Surrogate-model predictions

Compound	Functional	Remark	Result
Pm-3m MgAu(111) on P6/mmm SrPd5(0001)	estimated r²SCAN+rVV10	-	work per unit area to separate the interface into two free surfaces 3.09 J m⁻²
Mg(0001) on CaTiO3(001) (orthorhombic perovskite structure)	estimated r²SCAN+rVV10	this method failed a lab check: a work of adhesion's change between two substrates	reversible work per unit area to separate the interface into two free surfaces 0.9 J m⁻²
film of cubic VFeSb(110) on tetragonal PbTiO3(100)	estimated r²SCAN+rVV10	-	work per unit area to separate the interface into two free surfaces 1.61 J m⁻²
film of cubic CoSi(100) on cubic CsH(110)	estimated r²SCAN+rVV10	this method failed a lab check: work of separation	work per unit area to separate the interface into two free surfaces 1.02 J m⁻²
film of P-Ti3AlC(111) on cubic BaMoO3(111)	estimated r²SCAN+rVV10	-	work per unit area to separate the interface into two free surfaces 3.86 J m⁻²
film of tetragonal WSi2(001) on cubic Ge(110)	estimated r²SCAN+rVV10	this method failed a lab check: work of separation	work per unit area to separate the interface into two free surfaces 2.15 J m⁻²
film of monoclinic Ta2Se3(10-1) on tetragonal InBi(001)	estimated r²SCAN+rVV10	-	work per unit area to separate the interface into two free surfaces 0.37 J m⁻²
film of cubic TiRu(100) on monoclinic MoTe2(001)	estimated r²SCAN+rVV10	-	work per unit area to separate the interface into two free surfaces 2.12 J m⁻²
film of Mg(0001) on Mg-terminated KMgF3(001) (cubic perovskite type)	estimated r²SCAN+rVV10	this method failed a lab check: a work of adhesion's change between two substrates	reversible work per unit area to separate the interface into two free surfaces 0.35 J m⁻²
Fm-3m Fe3Si(111) on P4/mmm K2PdCl4(100)	estimated r²SCAN+rVV10	this method failed a lab check: work of separation	work per unit area to separate the interface into two free surfaces 1.02 J m⁻²
P42/mnm RuO2(101) on P-421m BaS3(100)	estimated r²SCAN+rVV10	this method failed a lab check: work of separation	work per unit area to separate the interface into two free surfaces 0.74 J m⁻²
film of cubic Cu3Au(100) on anosovite-type Ta3N5(110)	estimated r²SCAN+rVV10	this method failed a lab check: work of separation	work per unit area to separate the interface into two free surfaces 1.96 J m⁻²
film of CdI2-type PdTe2(0001) on tetragonal BaWO4(101)	estimated r²SCAN+rVV10	this method failed a lab check: work of separation	work per unit area to separate the interface into two free surfaces 0.3 J m⁻²
film of CuPd(110) on Nb2O5(111) (B-type pentoxide type)	estimated r²SCAN+rVV10	this method failed a lab check: a work of adhesion's change between two substrates	reversible work per unit area to separate the interface into two free surfaces 1.09 J m⁻²
Ama2 Sr2GeSe4(100) on Fm-3m Mg2Si(110)	estimated r²SCAN+rVV10	-	work per unit area to separate the interface into two free surfaces 0.81 J m⁻²
film of cubic CoAl(110) on orthorhombic CaTiO3(010)	estimated r²SCAN+rVV10	this method failed a lab check: work of separation	work per unit area to separate the interface into two free surfaces 1.55 J m⁻²